Values estimated by a neural network (not calculations).

We ran ML-r2SCAN+rVV10 on a CuZn(110)/paratellurite-structured tellurium dioxide (100) stack (remark: this method failed a lab check) and found that its work of adhesion (at most twice the metal's surface energy) is 0.61 J/m².
When a lead(001)/Hf-terminated orthorhombic perovskite-structured strontium hafnate (101) stack is calculated with ML-r2SCAN+rVV10 (remark: this method failed a lab check), the work of adhesion (at most twice the metal's surface energy) is 0.59 J/m².
When a Pt3Sn(111)/Ti-terminated 211 MAX-structured titanium tin carbide (0001) stack is calculated with ML-r2SCAN+rVV10 (remark: this method failed a lab check), the work of adhesion (at most twice the metal's surface energy) is 3.35 J/m².
When a platinum(001)/Ta-terminated tantalum nitride (10−11) (tungsten carbide type) stack is calculated with ML-r2SCAN+rVV10 (remark: this method failed a lab check), the work of adhesion (at most twice the metal's surface energy) is 5.1 J/m².
When AgMg(110) on ZrO2(−111) (baddeleyite structure) is calculated with ML-r2SCAN+rVV10 (remark: this method failed a lab check), the work of adhesion (at most twice the metal's surface energy) is 1.14 J/m².
We ran ML-r2SCAN+rVV10 on an iridium(111)/zircon-structured hafnium silicate (100) stack (remark: this method failed a lab check) and found that its work of adhesion (at most twice the metal's surface energy) is 1.03 J/m².
When Rh(001) on MoSi2(001) (molybdenum disilicide structure) is calculated with ML-r2SCAN+rVV10 (remark: this method failed a lab check), the work of adhesion (at most twice the metal's surface energy) is 5.5 J/m².
When an iridium(001)/Ti-terminated 312 MAX-structured titanium aluminum carbide 312 (0001) stack is calculated with ML-r2SCAN+rVV10 (remark: this method failed a lab check), the work of adhesion (at most twice the metal's surface energy) is 6.3 J/m².
We ran ML-r2SCAN+rVV10 on a cadmium(0001)/antifluorite-structured lithium oxide (111) stack (remark: this method failed a lab check) and found that its work of adhesion (at most twice the metal's surface energy) is 0.457 J/m².
When W(110) on TiSi(110) (FeB structure) is calculated with ML-r2SCAN+rVV10 (remark: this method failed a lab check), the work of adhesion (at most twice the metal's surface energy) is 4.07 J/m².
We ran ML-r2SCAN+rVV10 on a CuZn(110)/Ti-terminated Mn5Si3-structured pentatitanium trisilicide (0001) stack (remark: this method failed a lab check) and found that its work of adhesion (at most twice the metal's surface energy) is 3.05 J/m².
We ran ML-r2SCAN+rVV10 on Sb(0001) on V-ended V3Si(001) (A15 structure) (remark: this method failed a lab check) and found that its work of adhesion (at most twice the metal's surface energy) is 0.60 J/m².